Approximate values: calculated results with some random noise added.

If approximate r²SCAN (VASP, relaxed) is used for an amorphous Ti0.62(Si,Ge)0.38 contact on Si0.5Ge0.5 (sample 4) with Sb next to 4 Ti, 1 Ge and 3 Si atoms at void site 3 of the film, the resulting electron barrier height shift is about 0.05 eV.
For reference, the approximate r²SCAN+rVV10 ideal work of separation for Li2O(110) covered by Pd(111) (remark: this method failed a lab check: a work of adhesion's change between two substrates) is 1.1 J/m².
The (2+/+) level relative to the valence band maximum obtained with approximate r2SCAN for C at the O position paired with Na in an interstitial position in alpha-quartz SiO2 (No. 154) (remark: C_O–Na_i(+2) may not be converged; C_O–Na_i(+1) is lower with its parts further apart) is 0.66 eV.
We report the approximate r²SCAN with hybrid band edges conduction band offset ΔEc (positive if lower in MoS2) for a-P2O5 on top of single-layer MoS2 (remark: a learned potential made the glass; this method failed its lab check) as 2.39 eV.
Approximate r2SCAN predicts the dopant energy at the interface relative to that in bulk GaAs for Zn in place of Al or Ga at the interface of Al0.25Ga0.75As on GaAs(001) (1.56×10¹⁴ per cm²) to be about 0.05 eV.
Method: approximate r2SCAN; property: dopant energy at the interface relative to that in bulk GaAs; structure: tellurium substituted for arsenic at the interface of Al0.25Ga0.75As grown on GaAs(001) (incorporated dose: 1.56x10^14 at/cm2); value: about -0.06 eV.
For As in a void on the film side of the a-Ti0.50Si0.50/Si interface (wide sample 2, site 3, coordinated by 1 Ti and 6 Si), the segregation energy with respect to a bulk site expected from approximate HSE06 + SOC is about -1.02 eV.
